- RuAl(110) bonded to Ti-ended 211 MAX-structured Ti2AlN(0001): ML-r²SCAN+rVV10 (remark: this method failed a lab check) work of interfacial separation per unit area 5.35 J m⁻²
- Ir5Al (Pnma): ML-r2SCAN meta-GGA estimated VBM–CBM gap 0.00 eV
- Ra9Cu2Zn4O14 (C2/m): ML-GW (G0W0 from r²SCAN) estimated VBM–CBM gap 3.14 eV
- rhombohedral Ni3Se2(01-12) contact on cubic ZnS(110): ML-r²SCAN+rVV10 with HSE06 band edges (remark: this method failed a lab check) Schottky barrier height for electrons 1.63 eV